Th3Ta4MoAs5 (R3m), (20-25) surface
functional: an ML model of the study of adsorption in HSE06+D4 (starting from r²SCAN's structures)
adsorption energy of NH3 by HSE06+D4: -1.39 eV

(100)-oriented RhMoZrHf2 surface (Cmm2)
functional: an ML model of the study of adsorption in HSE06+D4 (starting from r²SCAN's structures)
adsorption energy of O by HSE06+D4: -3.08 eV

(10-10)-oriented Nb4CoS8 surface (P6_3/mmc)
functional: ML-RPBE
adsorption energy of S by RPBE: -1.42 eV

Y2PbBi (Cmcm), (010) surface
functional: ML-RPBE
adsorption energy of N by RPBE: -0.31 eV

(111)-oriented Al2Mn6C surface (Fm-3m)
functional: ML-RPBE
adsorption energy of H by RPBE: -0.66 eV

(0001)-oriented NbCuO3 surface (R-3)
functional: ML-r2SCAN
adsorption energy of NH2 by r2SCAN: 0.86 eV

(110)-oriented In2SiSe surface (I-42d)
functional: an ML model of the study of adsorption in HSE06+D4 (starting from r²SCAN's structures)
adsorption energy of H by HSE06+D4: -0.09 eV

(101)-oriented CuNi surface (P4/mmm)
functional: ML-RPBE
adsorption energy of Cl by RPBE: -0.85 eV

(0001)-oriented Ni3Mn surface (P6_3/mmc)
functional: an ML model of the study of adsorption in HSE06+D4 (starting from r²SCAN's structures)
adsorption energy of CO by HSE06+D4: -1.98 eV

DyV6Sn6 (P6/mmm), (0001) surface
functional: ML-r2SCAN
adsorption energy of CH3 by r2SCAN: -0.38 eV

Rb5DyGeO5 (C2221), (011) surface
functional: ML-RPBE
adsorption energy of O by RPBE: 0.50 eV

(0001)-oriented Ta3Ti2 surface (R-3m)
functional: ML-RPBE
adsorption energy of N by RPBE: -2.69 eV

(001)-oriented VAu2Sb surface (I4/mmm)
functional: ML-RPBE
adsorption energy of O by RPBE: 1.44 eV

La2Pd2In (P4/mbm), (201) surface
functional: an ML model of the study of adsorption in HSE06+D4 (starting from r²SCAN's structures)
adsorption energy of N by HSE06+D4: -0.77 eV

Ag7CdMg2 (I4/mmm), (114) surface
functional: ML-RPBE
adsorption energy of C by RPBE: 4.08 eV

(051)-oriented CoTcSc2 surface (Imm2)
functional: ML-RPBE
adsorption energy of C by RPBE: 0.80 eV

(31-3)-oriented Ir2Ca2Ge2B surface (C2/m)
functional: ML-RPBE
adsorption energy of N by RPBE: -0.15 eV

(10-17)-oriented BeFe6 surface (R-3m)
functional: ML-r2SCAN
adsorption energy of O by r2SCAN: -1.47 eV

LaYPd6 (P4/mmm), (101) surface
functional: ML-BEEF-vdW, on RPBE's structures
adsorption energy of CO by BEEF-vdW: -1.66 eV

(01-15)-oriented RhHg4Cu6Fe3 surface (R3m)
functional: an ML model of the study of adsorption in HSE06+D4 (starting from r²SCAN's structures)
adsorption energy of OH by HSE06+D4: -0.36 eV

ErZr2Cu3Ge6 (P4/nmm), (102) surface
functional: ML-RPBE
adsorption energy of H by RPBE: -0.36 eV

(001)-oriented Zr6BCl14 surface (Cmce)
functional: ML-r2SCAN
adsorption energy of O by r2SCAN: -0.06 eV

(01-12)-oriented Fe5Ga2Al3Se9S6 surface (R-3)
functional: an ML model of the study of adsorption in HSE06 (starting from r²SCAN's structures)
adsorption energy of OH by HSE06: 0.43 eV

Ni4Pb3Te5 (Pca21), (010) surface
functional: ML-BEEF-vdW, on RPBE's structures
adsorption energy of H by BEEF-vdW: 0.02 eV